Machine-learning estimates for real and hypothetical materials (not first-principles results)

Calculations on Rb2Nb3O5Br7 (C2/c) with ML-r²SCAN + SOC yield a spin splitting of the valence band of 0.0 meV.